These calculated values have been blurred a little, so none is exact.

For a complex of a W-for-Hf substitution and a vacant Hf site in m-hafnium dioxide (remark: W_Hf–v_Hf(-4) may not be converged; W_Hf–v_Hf can rearrange into a lower defect; v_Hf(-4) may not be converged), approximate PBE0 gives the pair binding energy ((W_Hf-Va_Hf)^{4-} from W_Hf^{0} + Va_Hf^{4-}, positive = bound) as 0.77 eV.
Entry for a complex of a N-for-O substitution and a vacant O site in rhombohedral perovskite lanthanum aluminum oxide: approximate PBE0 pair binding energy ((N_O-Va_O)^{+} from N_O^{-} + Va_O^{2+}, positive = bound) = about 0.90 eV.
As for a complex of a B-for-Mg substitution and a vacant O site in magnesium monoxide (remark: B_Mg–v_O can rearrange into a lower defect), the pair binding energy ((B_Mg-Va_O)^{2+} from B_Mg^{+} + Va_O^{+}, positive = bound) with approximate DFT (r2SCAN) comes out at 0.24 eV.
For a complex of a Cl-for-O substitution and a Ga-for-Zn substitution in zinc monoxide, the pair binding energy ((Cl_O-Ga_Zn)^{2+} from Cl_O^{+} + Ga_Zn^{+}, positive = bound) at the approximate hybrid DFT (HSE06) level of theory is about -0.89 eV.
Applied to C on N's site next to Ca on Ga's site in wurtzite GaN (P63mc), approximate hybrid DFT (HSE06) gives the pair binding energy ((C_N-Ca_Ga)^{2-} from C_N^{-} + Ca_Ga^{-}, positive = bound) as -1.18 eV.
The predicted pair binding energy (EF at the VBM, positive = bound) for S on N's site next to interstitial F in wurtzite GaN (P63mc) (remark: the host may rearrange around S_N–F_i(+2); F_i can rearrange into a lower defect), using approximate hybrid DFT (HSE06), is about -0.08 eV.
Within the approximate PBE0 approximation, the pair binding energy ((C_O-Si_Hf)^{6+} from C_O^{6+} + Si_Hf^{0}, positive = bound) for a complex of a C-for-O substitution and a Si-for-Hf substitution in hafnium zirconate (#7, long-range-ordered alloy) (remark: the host may rearrange around C_O–Si_Hf(+6); C_O–Si_Hf(+6) may not be converged; the host may rearrange around C_O(+6); C_O(+6) may not be converged) takes the value about 3.0 eV.
Approximate hybrid DFT (HSE06) | a complex of a C-for-S substitution and a Ta-for-Mo substitution in 2H-molybdenum(IV) sulfide | pair binding energy (EF at the CBM, positive = bound) | about -0.67 eV
In the approximate hybrid DFT (HSE06) description of a complex of a B-for-Si substitution and F in an interstitial position in quartz (silicon(IV) oxide) (#154) (remark: B_Si–F_i can rearrange into a lower defect; F_i can rearrange into a lower defect), the pair binding energy ((B_Si-F_i)^{-} from B_Si^{-} + F_i^{0}, positive = bound) is 0.2 eV.
When a complex of a Li-for-Be substitution and a vacant Be site in α-beryllium monoxide (remark: Li_Be–v_Be(+1) can rearrange into a lower defect; Li_Be–v_Be can rearrange into a lower defect) is treated with approximate PBE0, the pair binding energy ((Li_Be-Va_Be)^{+} from Li_Be^{0} + Va_Be^{+}, positive = bound) is 0.1 eV.
The approximate hybrid DFT (HSE06) prediction for the pair binding energy ((Va_O-Va_Sc)^{3-} from Va_O^{0} + Va_Sc^{3-}, positive = bound) of a complex of a vacant O site and a vacant Sc site in C-type scandium(III) oxide is about 0.13 eV.
The approximate DFT (r2SCAN) data give the pair binding energy ((C_Si-C_i)^{+} from C_Si^{0} + C_i^{+}, positive = bound) for a complex of a C-on-Si antisite and a C self-interstitial in 4H-carborundum as 3.41 eV.
The entry for a complex of a vacant Zn site and a vacant Zn site in indium gallium zinc oxide (#10, long-range-ordered alloy) (remark: v_Zn–v_Zn can rearrange into a lower defect) records the approximate hybrid DFT (HSE06) pair binding energy ((Va_Zn-Va_Zn)^{3-} from Va_Zn^{2-} + Va_Zn^{-}, positive = bound) as 0.18 eV.
For F on O's site next to Y on Zr's site in HfZrO4 (Pc, an ordered alloy), approximate DFT (r2SCAN) gives the pair binding energy ((F_O-Y_Zr)^{+} from F_O^{+} + Y_Zr^{0}, positive = bound) as about 0.2 eV.
